Surrogate-model predictions

Task: estimate the ML-predicted r2SCAN+rVV10 result for ZrMo2(100) [Fd-3m] on top of Ti9Se2(010) [Pbam].
Answer: work of separation 3.35 J/m2

Task: estimate the ML-predicted r2SCAN+rVV10 result for TbZn(100) [Pm-3m] on top of TaSi2(0001) [P6422].
Answer: work of separation 3.45 J/m2

Task: estimate the ML-predicted r2SCAN+rVV10 result for TmAu(100) [Pm-3m] on top of BN(100) [F-43m] (remark: this method failed a lab check: work of separation).
Answer: work of separation 3.79 J/m2

Q: What does ML-predicted r2SCAN+rVV10 give for Ni3P(100) [I-4] on top of ZnRh2O4(100) [Fd-3m] (remark: this method failed a lab check: work of separation)?
A: The work of separation is 2.73 J/m2.

Task: estimate the ML-predicted r2SCAN+rVV10 result for Ti(0001) [P63/mmc] on top of TiW(111) [Fd-3m] [bcc (111)].
Answer: work of separation 5.08 J/m2

Task: estimate the ML-predicted r2SCAN+rVV10 result for NiMnSb(111) [F-43m] on top of HoTe(100) [Fm-3m].
Answer: work of separation 1.65 J/m2

Task: estimate the ML-predicted r2SCAN+rVV10 result for Ta(100) [Im-3m] on top of SrCN2(01-12) [R-3m] (remark: this method failed a lab check: work of separation).
Answer: work of separation 1.2 J/m2

Task: estimate the ML-predicted r2SCAN+rVV10 result for YSi2(101) [I41/amd] on top of TaP(103) [I41md].
Answer: work of separation 2.38 J/m2

Q: What does ML-predicted r2SCAN+rVV10 give for YCu5(0001) [P6/mmm] on top of Ag3Sn(001) [Pmmn]?
A: The work of separation is 2.56 J/m2.

Q: What does ML-predicted r2SCAN+rVV10 give for Ni(111) on Li3PO4(110) (lithiophosphate structure) (remark: this method failed a lab check: a work of adhesion's change between two substrates)?
A: The work of separation is 0.65 J/m2.

Task: estimate the ML-predicted r2SCAN+rVV10 result for TiN(001)/Si-terminated W5Si3-type Mo5Si3(110) (remark: this method has passed no lab check, and failed one on pairs that react).
Answer: work of separation 1.58 J/m2

Q: What does ML-predicted r2SCAN+rVV10 give for Tc(10-10) [P63/mmc] on top of ZnSnF6(11-20) [R-3] (remark: this method failed a lab check: work of separation)?
A: The work of separation is 1.14 J/m2.

Task: estimate the ML-predicted r2SCAN+rVV10 result for BaTe(100) [Fm-3m] on top of SiS2(010) [Ibam].
Answer: work of separation 0.19 J/m2

Q: What does ML-predicted r2SCAN+rVV10 give for Cu3Ge(001) [Pmmn] on top of RuB2(110) [Pmmn]?
A: The work of separation is 2.85 J/m2.

Q: What does ML-predicted r2SCAN+rVV10 give for Pnma NiGe(001) on Pnma MoGe2(101)?
A: The work of separation is 3.25 J/m2.

Task: estimate the ML-predicted r2SCAN+rVV10 result for Pd13Te3(111) [Fd-3m] on top of Sr3P2O8(0001) [R-3m] (remark: this method failed a lab check: work of separation).
Answer: work of separation 0.92 J/m2